Estimates for ideal, clean interfaces

1. hexagonal HfB2(0001) covered by cubic LuS(100): ML-estimated r2SCAN+rVV10 ideal work of separation 3.44 J/m^2
2. rhombohedral RbErO2(10-14) covered by 413 MAX phase AlTi4N3(0001): ML-estimated r2SCAN+rVV10 (remark: this method failed a lab check: work of separation) ideal work of separation 1.55 J/m^2
3. P-6m2 MoP(10-11) on Cmc21 Mg2PN3(100): ML-estimated r2SCAN+rVV10 (remark: this method failed a lab check: work of separation) ideal work of separation 1.23 J/m^2
4. tetragonal BaZrN2(001) covered by fluorite-type PrH2(110): ML-estimated r2SCAN+rVV10 (remark: this method failed a lab check: work of separation) ideal work of separation 0.76 J/m^2
5. tetragonal Sr4P2O(001) covered by cubic BeS(110): ML-estimated r2SCAN+rVV10 ideal work of separation 0.95 J/m^2
6. cubic ScSe(100) covered by orthorhombic PdGe(101): ML-estimated r2SCAN+rVV10 ideal work of separation 1.53 J/m^2
7. I4/mcm Cr5B3(112) on P6/mmm ThNi2(10-10): ML-estimated r2SCAN+rVV10 ideal work of separation 5.19 J/m^2
8. tetragonal Ba2CaWO6(110) covered by cubic KZnF3(100): ML-estimated r2SCAN+rVV10 ideal work of separation 2.33 J/m^2
9. orthorhombic SrBi2Ta2O9(100) covered by tetragonal SrO2(001): ML-estimated r2SCAN+rVV10 ideal work of separation 0.61 J/m^2
10. Fm-3m CeO2(111) on P-3m1 CaCd2As2(0001): ML-estimated r2SCAN+rVV10 ideal work of separation 0.65 J/m^2
11. P4132 Ta3Al2C(100) on Ia-3 Sc2O3(100): ML-estimated r2SCAN+rVV10 (remark: this method failed a lab check: work of separation) ideal work of separation 2.57 J/m^2
12. trigonal CaMg2As2(0001) covered by face-centered cubic Ag(111): ML-estimated r2SCAN+rVV10 (remark: this method failed a lab check: work of separation) ideal work of separation 1.12 J/m^2
13. orthorhombic LaFeO3(110) covered by L12 VRh3(111): ML-estimated r2SCAN+rVV10 (remark: this method failed a lab check: work of separation) ideal work of separation 2 J/m^2
14. monoclinic CoGe(100) covered by bcc K(100): ML-estimated r2SCAN+rVV10 ideal work of separation 1.28 J/m^2
15. Ti(0001) in contact with Ti-terminated TiB2(0001): ML-estimated r2SCAN+rVV10 (remark: this method has passed no lab check, and failed one on pairs that react) ideal work of separation 4.49 J/m^2
16. tetragonal BaHfN2(001) covered by zinc-blende ZnTe(100): ML-estimated r2SCAN+rVV10 ideal work of separation 1.2 J/m^2
17. antiperovskite K3OI(110) covered by orthorhombic Sc2S3(001): ML-estimated r2SCAN+rVV10 ideal work of separation 1.08 J/m^2
18. hexagonal Nb2GaC(0001) covered by cubic Laves phase ZrW2(111): ML-estimated r2SCAN+rVV10 ideal work of separation 6.27 J/m^2
19. tetragonal Ta2B(211) covered by delafossite PtCoO2(0001): ML-estimated r2SCAN+rVV10 ideal work of separation 6.84 J/m^2
20. GaSe(0001) [P6_3/mmc] covered by β-K2SO4(100): ML-estimated r2SCAN+rVV10 ideal work of separation 0.15 J/m^2
21. orthorhombic LaYO3(001) covered by cubic Mo3Si(110): ML-estimated r2SCAN+rVV10 (remark: this method failed a lab check: work of separation) ideal work of separation 2.21 J/m^2
22. hexagonal Sr(0001) covered by tetragonal FePt(001): ML-estimated r2SCAN+rVV10 ideal work of separation 2.56 J/m^2
23. CrB-type NiB(010) covered by cubic LiZn(100): ML-estimated r2SCAN+rVV10 ideal work of separation 2.97 J/m^2
24. tetragonal Zr2Si(001) covered by tetragonal TiAlN2(001) [rock salt (100)]: ML-estimated r2SCAN+rVV10 ideal work of separation 3.35 J/m^2
25. rhombohedral RbHoSe2(0001) covered by tetragonal PdHg(110): ML-estimated r2SCAN+rVV10 (remark: this method failed a lab check: work of separation) ideal work of separation 0.36 J/m^2
26. cubic ZnSe(110) covered by CsCl-type SmRh(110): ML-estimated r2SCAN+rVV10 (remark: this method failed a lab check: work of separation) ideal work of separation 1.61 J/m^2
27. monoclinic HfZrO4(001) [ferroelectric hafnia (100)] covered by CsCl-type SmRh(100): ML-estimated r2SCAN+rVV10 (remark: this method failed a lab check: work of separation) ideal work of separation 2.49 J/m^2
28. cubic PtSn2(110) covered by tetragonal FePt(001): ML-estimated r2SCAN+rVV10 ideal work of separation 2.88 J/m^2
29. Cmcm YGe3(010) on F-43m VFeSb(100): ML-estimated r2SCAN+rVV10 (remark: this method failed a lab check: work of separation) ideal work of separation 3.11 J/m^2
30. orthorhombic Ag3Sn(001) covered by marcasite-type NiSb2(101): ML-estimated r2SCAN+rVV10 ideal work of separation 1.25 J/m^2
31. Pnnm Pd2B(010) on P-3m1 ZrSe2(0001): ML-estimated r2SCAN+rVV10 (remark: this method failed a lab check: work of separation) ideal work of separation 0.96 J/m^2
32. tetragonal ZnF2(110) covered by bcc V(110): ML-estimated r2SCAN+rVV10 (remark: this method failed a lab check: work of separation) ideal work of separation 1.88 J/m^2